Estimates for ideal, clean interfaces

Compound	Theory	Work of separation [J/m²]
I4/mmm WSi2(101) on P63/mmc PtSb(10-10)	ML-estimated r2SCAN+rVV10	2.09
F-43m GaAs(111)B on I4/mmm La2O2Te(101)	ML-estimated r2SCAN+rVV10	1.13
Cu (111) deposited on Co2FeAl (100)	ML-estimated r2SCAN+rVV10	3.53
Er2O2Se (0001) deposited on ZnO (0001)A	ML-estimated r2SCAN+rVV10	1.91